Estimates, from a fitted model

Table. ML-estimated refractive index.
ZnAlGeO4(OH) | 1.74
LaSeBr | 2.39
Sr(HO)2 | 1.58
Er3NiS6 (space group P6_3/mcm, No. 193) | 2.88
Ca4CeMn3O12 | 2.47
K2NaAuCl6 | 1.77
C6I2N2O5 | 1.82
KScSi2O6 | 1.67
Li2Ag2SO5 (space group P2_1, No. 4) | 1.74
K3Na3YI3Br12 | 1.77
CuClLaNb2O5.6S1.4 (space group Pbam) | 2.41
As0.63P0.37 | 3.87
Li2Hg2Se3O12 | 1.79
AlCuF5 | 1.43
ScTaO4 (scandium tantalate) | 2.16
CsCoSn2F7 | 1.63
Na2Sc2Ti3O10 | 2.19
CaTiGe3O9 | 1.86
CoI3 (space group C2/m, No. 12) | 2.75